Surrogate-model predictions

ML-predicted r²SCAN+rVV10 gives a hafnium ditelluride (0001)/LuIr₂ (111) stack a work of separation of 1.4 J/m². ML-predicted r²SCAN+rVV10 predicts that Co(0001) on TiC(001) (rock salt structure) (remark: this method has passed no lab check, and failed one on pairs that react) has a work of separation of 3.28 J/m². ML-predicted r²SCAN+rVV10 predicts that a molybdenum phosphide (101̄0)/ditantalum silicide (211) stack has a work of separation of 3.36 J/m². ML-predicted r²SCAN+rVV10 predicts that a scandium monosulfide (100)/copper gallium oxide (011̄2) stack (remark: this method failed a lab check: work of separation) has a work of separation of 0.88 J/m². ML-predicted r²SCAN+rVV10 gives I4/mmm Ba2ZrS4(110) on F-43m ZnS(110) a work of separation of 0.48 J/m². ML-predicted r²SCAN+rVV10 predicts that P63/mcm Hf5Si3(10-10) on P63/mcm Hf5Al3N(10-10) has a work of separation of 4.51 J/m². ML-predicted r²SCAN+rVV10 predicts that Pm-3m TmIn3(110) on P63/mmc Co(0001) has a work of separation of 2.62 J/m². ML-predicted r²SCAN+rVV10 gives a tantalum arsenide (001)/tantalum tetratelluride (100) stack a work of separation of 2.2 J/m². ML-predicted r²SCAN+rVV10 gives a Cu₃Au (110)/YCu₅ (101̄0) stack a work of separation of 3.03 J/m². ML-predicted r²SCAN+rVV10 predicts that Pb(001) on Mo5Si3(101) (W5Si3 structure) (remark: this method has passed no lab check, and failed one on pairs that react) has a work of separation of 1.92 J/m². ML-predicted r²SCAN+rVV10 predicts that a tetragonal barium titanate (110)/antimony selenide (101) stack has a work of separation of 0.53 J/m². ML-predicted r²SCAN+rVV10 gives a Pt₃Ge (101)/yttrium oxyfluoride (0001) stack (remark: this method failed a lab check: work of separation) a work of separation of 0.45 J/m². ML-predicted r²SCAN+rVV10 gives a 4H silicon carbide (0001)B/Ba₃Nb₂O₈ (0001) stack a work of separation of 1.82 J/m². ML-predicted r²SCAN+rVV10 predicts that a lutetium (101̄1)/yttrium orthovanadate (100) stack (remark: this method failed a lab check: work of separation) has a work of separation of 2.6 J/m². ML-predicted r²SCAN+rVV10 predicts that Ama2 Sr2SnS4(100) on R-3c NdAlO3(11-20) has a work of separation of 0.64 J/m². ML-predicted r²SCAN+rVV10 gives a TbZn (110)/rhombohedral gallium oxide (011̄2) stack (remark: this method failed a lab check: work of separation) a work of separation of 2.49 J/m².